# Surrogate-model predictions for materials that may not exist (not calculations)

Q: What does ML-r2SCAN shifted to the HSE06 gap give for Li2BaSnS4 in P1, triclinic?
A: The onset of direct absorption at 10 per μm is 4.14 eV.

Task: estimate the ML-r2SCAN+rVV10 shifted to the HSE06 gap result for C8H8N8S2Zn in P-1, triclinic.
Answer: onset of direct absorption at 10 per μm 5.09 eV